Machine-learning estimates for known or invented materials (not calculations):

compound, theory, remark, unrelaxed work of separation [J/m2]
"Fe3Tc/a-ZrO2 interface, interfacial oxygen 2 nm⁻²", ML-r²SCAN, a learned potential made the glass, 2.62